Formula  Space group  Method  Vibrational free energy (298 K) [meV/atom]
triclinic Bi2Sb6BrCl3F48  P-1  ML-r2SCAN+rVV10  12